Machine-learning estimates, not calculations

## 4H-SiC, B_C-W_Si pair
ML-predicted HSE06 results
binding energy (positive if they attract) (B_C(-1) + W_Si(+1) → B_C–W_Si(0)): 1.14 eV

## zircon, ZrSiO4, Hf on Si's site next to Nb on Zr's site
ML-HSE06 results
equilibrium binding energy at the valence band's top: 0.05 eV

## zinc-blende ZnSe, Hf in place of one Zn atom paired with a Mo_Zn substitution
ML-HSE06 results
binding energy associated with Hf_Zn(+1) + Mo_Zn(0) → Hf_Zn–Mo_Zn(+1): 0.6 eV

## wurtzite GaN, single Sn atom replacing Ga immediately neighbouring the Li-on-Ga substitution
estimated HSE06 results
binding energy (positive if they attract) (Li_Ga(0) + Sn_Ga(+1) → Li_Ga–Sn_Ga(+1)): 0.26 eV